Surrogate-model predictions

[ML-estimated r2SCAN+rVV10] Ni₃C(101̄4)/LaZn₅(112̄1): work of separation = 3.58 J/m²